# Properties predicted by machine learning for known or invented materials

NiAl(110) on ZnGa2O4(001) (spinel structure) by ML-r2SCAN+rVV10 with HSE06 band edges → Schottky barrier to the conduction band 0.59 eV
interface between amorphous GaO1.29N0.14 and WSe2 monolayer by ML-r2SCAN with hybrid band edges (remark: a learned potential made the glass; this method failed a lab check) → conduction band lineup (insulator measured from the semiconductor) -0.70 eV
SnIn12O20 in I23, paired In-on-Sn and Sn-on-In antisites, charge: 0 by ML-r2SCAN → close anti-site pair energy 0.35 eV
melt-quenched amorphous Ge18.6Hf7.4Pb5.3Si3.9O64.9 by ML-r2SCAN+rVV10 (remark: a learned potential made the glass) → E 61 GPa
PbRh6Zn2Tl3 in P21 by ML-r2SCAN → heat of formation -0.09 eV atom⁻¹
amorphous Zr43Al38Si19 oxynitride with 16% N by ML-r2SCAN (remark: a learned potential made the glass) → ε(0) 14.5
In4S5 in C2/m, T = 300 K by ML-r2SCAN → lattice thermal conductivity without isotope scattering 0.98 W/m·K
AgPt2Ba5 in I4/mcm by ML-r2SCAN → plasma energy 1.90 eV
(12-1)-oriented Ni2Cu6Ga9Mg4 surface in P-1 by ML-RPBE → RPBE adsorption energy of H -0.14 eV
melt-quenched amorphous SiBP (atomic ratio Si:B:P = 17:23:60) by ML-r2SCAN (remark: a learned potential made the glass) → ρ 3.42 g/cm³
Cmce KO(110)/P63/mmc WSe2(0001) stack by ML-r2SCAN+rVV10 with HSE06 band edges → valence band lineup (film measured from the substrate) 0.12 eV
TaLiTe3O12 in P1, neutral O vacancy, O-rich limit by ML-r2SCAN → formation energy 1.82 eV
P42/mnm TiO2(100)/P-4m2 AlGaAs2(112) [zincblende (110)] stack by ML-r2SCAN+rVV10 with HSE06 band edges → valence band lineup (film measured from the substrate) -2.86 eV
P63mc AlN(10-10) with a P3121 GeO2(10-11) overlayer by ML-r2SCAN+rVV10 (remark: this method failed a lab check) → W_sep 2.63 J/m2
Cs6IBr5 in C2/m by ML-r2SCAN+rVV10 → average electron effective mass 0.38 mₑ
bilayer CuI(SeH) by ML-r2SCAN+rVV10 (remark: this method failed a lab check) → work of separation W_sep 0.279 J/m2
GaBeLiO3 in P-1, carriers: holes by ML-HSE06 with spin-orbit coupling where it matters, averaged at 300 K, over all directions → avg. mh* at the HSE06 level 2.80 mₑ
ScBP2 in I-42d, (110) surface by ML-r2SCAN → workfunction 4.28 eV
bilayer PdTe by ML-r2SCAN+rVV10 (remark: this method failed a lab check) → work of separation W_sep 0.761 J/m2
melt-quenched amorphous Ta17.1Si9.5Ge4O69.5 by ML-r2SCAN+rVV10 (remark: a learned potential made the glass) → E 76 GPa
R-3m RbSmSe2(10-14) on I-42d ZnGeP2(110) by ML-r2SCAN+rVV10 (remark: this method failed a lab check) → W_sep 0.51 J/m2
Bi5La3O8H4Cl4 in Pmm2 by ML-r2SCAN+rVV10 → estimated energy band gap 2.24 eV
melt-quenched amorphous Si16.6Sc9.4Al7.2Ti2.9O63.9 by an ML model of a learned potential → ρ 2.74 g/cm³
interface between amorphous Ti0.8B0.2O1.9 and SiGe by ML-r2SCAN with hybrid band edges (remark: a learned potential made the glass; this method failed a lab check) → conduction band lineup (insulator measured from the semiconductor) 0.59 eV